| compound | symmetry | functional | remark | result |
|---|---|---|---|---|
| Cs<sub>2</sub>BiCrO<sub>4</sub>(PO<sub>4</sub>) | Ibca, orthorhombic | ML-DFT (r2SCAN) | without LO-TO splitting | highest Γ-point phonon frequency 1107 1/cm |
| amorphous Te oxynitride with 12% N | - | ML-DFT (r2SCAN) | a learned potential made the glass | predicted gap with tail states 2.1 eV |
| La<sub>2</sub>Pd<sub>4</sub>As<sub>3</sub>P | P-4m2, tetragonal | ML-hybrid DFT (HSE06) | - | predicted VBM–CBM gap 0.0 eV |
| SrNbVO6 | P-1 | ML-hybrid DFT (HSE06) | - | predicted VBM–CBM gap 4.5 eV |
| Sr<sub>2</sub>BaCdBi<sub>2</sub> | Pmc2<sub>1</sub>, orthorhombic | ML-hybrid DFT (HSE06) | - | predicted VBM–CBM gap 0.1 eV |
| germanium/In<sub>0.125</sub>Al<sub>0.5</sub>Ga<sub>0.375</sub>As<sub>0.25</sub>Sb<sub>0.75</sub> heterostructure on InP(001) | - | ML-HSE06 with spin–orbit coupling | this method failed a lab check | CBM of the second layer relative to the first layer 0.7 eV |
| a-Al<sub>24.1</sub>Ta<sub>8.6</sub>Ge<sub>3.2</sub>O<sub>64.1</sub> | - | ML-r2SCAN+rVV10 | a learned potential made the glass | elastic modulus 131 GPa |
| crystalline PtW on amorphous ZrO2 with 4.5 O/nm² between them | - | ML-DFT (r2SCAN) | a learned potential made the glass | unrelaxed W<sub>sep</sub> 3.1 J/m2 |